crystal  space group  system  functional  remark  result
a-Si0.81H0.15Al0.04 (ρ = 2.093 g/cm³)  -  -  ML-r2SCAN meta-GGA  a learned potential made the glass  zero-frequency dielectric constant 14
MgF2(101) covered by NiAl(110)  -  -  ML-r²SCAN+rVV10  this method failed a lab check  work of separation 0.5 J/m²
perovskite CaMoO3  -  vacancy-mediated O self-diffusion, ion charge: -2, path: the easiest  ML-r²SCAN on a learned potential's paths  -  diffusion energy barrier 1.1 eV
Y4ScCu12P11  R-3m, No. 166  -  ML-r2SCAN meta-GGA  -  estimated band-gap energy 0.0 eV
Cd2Zn3Se3S2  P2_1, No. 4  point defect Vac_Cd, in the growth that favours it most  ML-r²SCAN with HSE06 band edges  further charges may be stable  defect formation energy at mid-gap 1.4 eV
HfSiO4–crystalline Zr3Nb interface  -  -  ML-r2SCAN meta-GGA  a learned potential made the glass  work of separation with slabs frozen at the interface geometry 3.1 J/m²
RaSr3Ti4O12(110) surface  Im-3m, No. 229  -  ML-r²SCAN+rVV10  -  surface energy per unit area 1.4 J/m²
GdBiTe3  R-3m, No. 166  -  ML-r²SCAN+rVV10  -  electron effective mass m* 0.6 m₀